% K₂CrRu(PO₄)₃: ML-estimated thermal conductivity = 0.0318 W/(cm K)
% NdPdPt [P-62m]: ML-estimated lattice parameter = 0.807 nm
% monoclinic Li₂As₄O₁₁ (C2/m): ML-estimated electronic dielectric constant = 2.45
% BCCaGeV₄: ML-estimated shear modulus = 89 GPa